A fitted model's guesses (not first-principles results).

[ML-DFT (r2SCAN)] ScPtAl5 in P4/mmm: CIELAB lightness L* = 78.8